Within ML-r²SCAN, Sr6FeH12Pd2 (space group Pnma, No. 62) (temperature: 300) is found to have a mean κ_lat at room temperature with no phonon–isotope scattering (r2SCAN phonon BTE) of 2.5 W/(m·K). Within ML-RPBE, a (0001)-oriented surface of Ca2BeZn3As4 (space group P-3m1, No. 164) is found to have a hydrogen adsorption energy calculated with the RPBE functional of 0.8 eV. Pt3Sn on GaAs(001) was studied in ML-r²SCAN, where its specific interfacial energy equals 0.3 J/m^2. Within ML-HSE06 + spin-orbit coupling, the In0.375Ga0.625As0.375P0.625/Al0.5Ga0.5As0.75P0.25 heterojunction, coherently strained to (001)-oriented GaAs (remark: this method failed a lab check) is found to have an E_c(Al0.5Ga0.5As0.75P0.25) - E_c(In0.375Ga0.625As0.375P0.625) of 0.2 eV. hafnyl nitrate (HfO(NO3)2) (space group Pnma, No. 62) was studied in ML-r2SCAN+rVV10, where its compression modulus equals 30 GPa. a cubic TbZn (111) contact on tetragonal YPO4 (110) was studied in ML-r2SCAN+rVV10 with HSE06 band edges (remark: this method failed a lab check; 4f levels left out), where its φ_Bn equals 2.1 eV. Mg2IrI (space group R-3m, No. 166) was studied in ML-r2SCAN+rVV10, without spin-orbit coupling, averaged at 300 K, over all directions, where its average hole effective mass equals 0.8 m_e. Within ML-r2SCAN+rVV10, MnHg2Te3 (space group P3m1) is found to have a compression modulus of 42 GPa. Within ML-r2SCAN+rVV10, tetragonal TaP (101) on top of orthorhombic Sc2S3 (001) (remark: this method failed a lab check) is found to have an interfacial work of separation of 1.3 J/m^2. Within ML-r2SCAN+rVV10 with HSE06 band edges, an orthorhombic YGe3 (010) contact on monoclinic InTaO4 (010) (remark: this method failed a lab check) is found to have a φ_Bn of 0.9 eV. Within ML-HSE06, RbCd(NH2)3 (space group P2_1/c, No. 14) is found to have an estimated E_g of 3.2 eV. a-La4Mo6Zn90 was studied in ML-r²SCAN (remark: a learned potential made the glass), where its formation energy equals 0.1 eV per atom. C5H18Cl3N5O3RuS (space group P2_1, No. 4) was studied in ML-r²SCAN, where its m_h* equals 23 m_e. WMo3Te2Se6 (space group P3m1) was studied in ML-HSE06, where its high-frequency dielectric constant ε_∞ equals 13. A neutral zinc-site vacancy in AgZn2AsSe4 (space group I-42m, No. 121) (Zn-rich growth conditions) was studied in ML-r²SCAN, where its E_form equals 2.0 eV. La21O24N5 (space group P312) was studied in ML-r2SCAN, quasi-harmonic to first order, where its r2SCAN-calculated average linear thermal expansivity at room temperature equals 8 10⁻⁶/K. monolayer HfS2 on Os(10-10) was studied in ML-r2SCAN+rVV10 with HSE06 band edges (remark: this method failed a lab check), where its φ_Bn equals 0.6 eV. Within ML-r²SCAN, a neutral sulfur-site vacancy in Ta5NbAlC2S2 (space group P-6m2, No. 187) (S-rich growth conditions) is found to have an E_form of 2.5 eV. Within ML-r2SCAN+rVV10 with HSE06 band edges, SrF2 (111) covered by Sr (001) is found to have a φ_Bn of 1.2 eV. MnCuBe6 (space group Fd-3m, No. 227) was studied in ML-r²SCAN, where its estimated E_g equals 0.0 eV. cubic ZrO2 (110) on top of cubic GaP (110) was studied in ML-r2SCAN+rVV10 (remark: this method failed a lab check), where its interfacial work of separation equals 1.1 J/m^2. Within ML-r²SCAN, a (100)-oriented surface of Ra2SrNb2O8 (space group C2/c, No. 15) is found to have an E_vac − E_VBM of 4.9 eV. Ba11H19TaSe8 (space group P2_1, No. 4) was studied in ML-r2SCAN+rVV10, where its estimated E_g equals 1.5 eV. Bi31OsO32Se16 (space group P4mm) (at 300 K) was studied in ML-r²SCAN, where its κ_lat without phonon-isotope scattering equals 1.3 W/(m·K).